Estimates, from a fitted model

# ML-estimated band gap energy [electronvolts]; ML-estimated rigidity modulus [GPa]; ML-estimated atomic volume [Å³]; ML-estimated highest phonon frequency [wavenumbers]; ML-estimated Debye temperature θ_D [kelvin]
Ga4 Nd1 Rb1 Se8: 2.46 17.9 26.9 300 203
Al2 O7 Rb2 Sb2: 4.21 20.9 18.02 872 281
N3 O1 Sc1 Sr4: 1.85 38.3 18.68 648 353
Ce1 Fe1 O3: 1.72 74 11.97 616 448
Al16 Cd3 Cs2 O28: 5.37 47.7 13.15 946 497
Rb2V0.8Cd0.2NaSe4: 1.56 7.4 31.6 363 152
Ce4 Ge3 O6 S6: 2.70 36.1 18.68 631 324
V3.8Sb0.2Cr2O13: 2.33 37.0 13.78 975 443